Surrogate-model predictions

Within ML-HSE06, the nearest-neighbour pair of the Hf-on-Al substitution and the Mn_i defect in alpha-Al2O3 is found to have a binding energy of the pair in charge state 0 of 1.4 eV.
Al substituting for Hf immediately neighbouring Na at a site normally held by Hf in monoclinic HfO2 [P21/c] was studied in estimated HSE06, where its charge-conserving binding energy for Al_Hf(0) + Na_Hf(0) → Al_Hf–Na_Hf(0) equals 1.46 eV.
Within estimated HSE06, the Be_Ga-La_Ga complex in beta-Ga2O3 [C2/m] is found to have an energy lowering upon pairing, Be_Ga(0) + La_Ga(0) → Be_Ga–La_Ga(0) of 0.61 eV.
Interstitial chlorine beside indium at a gallium site in wurtzite GaN was studied in estimated HSE06, where its complex binding energy for total charge -1 equals 0.23 eV.
Within estimated HSE06, substitutional As on the Si site next to a single Fe interstitial in 4H-SiC [P63mc] (remark: shallow levels aren't counted) is found to have a (+1/0) level measured from the valence band maximum of 3.05 eV.
Within ML-r2SCAN, Fe(Si) diffusing via V(Si) in charge state -2 in Si (diamond-cubic) is found to have a hopping barrier for long-range diffusion of 1.58 eV.